Estimated by a model fitted to DFT

With ML-predicted r2SCAN, we obtain for vacancy-mediated P_Zn (V_Zn partner) in charge state -1 in zinc-blende ZnSe a migration barrier of 2.11 eV.

With ML-estimated HSE06, we obtain for the La-on-Ga substitution next to the Mg-on-In substitution in CuAu-type InGaAs2 (an ordered alloy) a binding energy associated with La_Ga(0) + Mg_In(-1) → La_Ga–Mg_In(-1) of 0.04 eV.

With surrogate HSE06, we obtain for a nearest-neighbor pair of a Na atom occupying a Si site and Ga replacing a Si atom in alpha-quartz SiO2 [P3221] a binding energy for E_F pinned at the valence band's top of 1.54 eV.

With ML-HSE06, we obtain for the first-neighbour pair formed by Ba on the Ga sublattice and one N atom in an interstitial position in crystalline InGaZnO4, with Ga and Zn ordered in rows (remark: shallow levels aren't counted) a location of ε(-1/-2) above the valence band edge of 2.71 eV.

With ML-estimated HSE06, we obtain for an extra K atom between lattice sites and the Mn interstitial on neighbouring sites in hexagonal GaN (remark: shallow levels aren't counted) a +1/0 ionization level above the VBM of 3.19 eV.

Calculations on the 1NN complex of the Li_i defect with Mn on the Mg sublattice in rock-salt MgO with ML-HSE06 yield a pair binding energy (Mn_Mg(+1) + Li_i(+1) → Mn_Mg–Li_i(+2)) of -0.31 eV.

With ML-predicted HSE06, we obtain for a vacancy of Zr next to interstitial Be in monoclinic ZrO2 a complex binding energy for total charge +1 of 2.41 eV.

With ML-estimated HSE06, we obtain for W on the Al sublattice in the first coordination shell of an empty Al lattice site in θ-Al2O3 (remark: shallow levels aren't counted) a transition level below conduction band (0/-1) of 3.96 eV.

With ML-estimated HSE06, we obtain for the Ag_Ga-Mo_Ga pair in β-Ga2O3 [C2/m] a binding energy (positive if they attract) (Ag_Ga(0) + Mo_Ga(+3) → Ag_Ga–Mo_Ga(+3)) of 0.35 eV.

Calculations on a complex of substitutional zirconium on the silicon sublattice and a Be_i interstitial in beta-Si3N4 with ML-estimated HSE06 yield an equilibrium binding energy at the conduction band's bottom of 0.51 eV.

With ML-predicted r2SCAN, we obtain for Nb on interstitial sites with charge +1 in SiGe, ordered as zinc blende (the real alloy is random) a migration barrier of 1.7 eV.

Calculations on a complex of substitutional rhenium on the hafnium sublattice and the hafnium vacancy in HfZrO4 [Pc] (an ordered alloy) with ML-HSE06 yield a binding energy (positive if they attract) (Re_Hf(-1) + v_Hf(-4) → Re_Hf–v_Hf(-5)) of -0.34 eV.

Calculations on the Fe_i defect paired with Co at an interstitial site at nearest-neighbour distance in diamond cubic Si [Fd-3m] with ML-estimated HSE06 yield a reaction energy gain for Co_i(0) + Fe_i(0) → Co_i–Fe_i(0) of 0.34 eV.

With ML-estimated HSE06, we obtain for boron on the indium site next to selenium substituting for phosphorus in zinc-blende InP [F-43m] a binding energy of the complex formed via B_In(0) + Se_P(+1) → B_In–Se_P(+1) of 0 eV.

Calculations on Cd on Sn's site next to I on O's site in litharge-type SnO with ML-estimated HSE06 yield a complex binding energy with E_F at the conduction band's bottom of 0.78 eV.

With surrogate HSE06, we obtain for Cu(i) carrying total charge -1 in polar orthorhombic HfO2 a kinetic barrier to long-range diffusion of 1.25 eV.